{"formula": "P20H16ClNO", "sg": "P-1", "xc": "ML-r²SCAN+rVV10", "mean electron effective mass [m_e]": 3}
{"formula": "Au8Ga3", "sg": "C2/m, monoclinic", "case": "(31-2) surface plane", "xc": "ML-DFT (r2SCAN)", "work function [eV]": 4.8}
{"formula": "CsPaO3", "sg": "Amm2, orthorhombic", "xc": "ML-DFT (r2SCAN)", "bulk modulus [GPa]": 101}
{"formula": "amorphous Hf91Tb9 oxide", "xc": "ML-r²SCAN with HSE06's shift", "remark": "a learned potential made the glass; this method failed a lab check", "predicted Tauc gap [eV]": 5.5}
{"formula": "PdIn4Ga", "sg": "I4_1/amd, tetragonal", "xc": "ML-DFT (r2SCAN)", "plasma frequency [eV]": 6.1}
{"formula": "KLiMgGeO4", "sg": "P321, trigonal", "xc": "ML-r²SCAN+rVV10", "formation energy [eV/atom]": -2.3}
{"formula": "PdCrTe4", "sg": "C2/m, monoclinic", "case": "(111) surface plane", "xc": "ML-r²SCAN+rVV10", "surface energy [J/m2]": 0.5}
{"formula": "LaMgIr4", "sg": "P-3, trigonal", "case": "(0001) surface plane", "xc": "ML-DFT (r2SCAN)", "work function [eV]": 3.0}